{"formula": "a-Al₂O₃ with a Sr₃Cd metal gate", "xc": "ML-r2SCAN meta-GGA", "remark": "a learned potential made the glass; this method failed a lab check", "effective work function [eV]": 3.25}
{"formula": "Ba₂Nb₂O₇", "sg": "Fd3̄m, cubic", "case": "(551)-oriented surface", "xc": "ML-r2SCAN meta-GGA", "ionization energy [eV]": 4.78}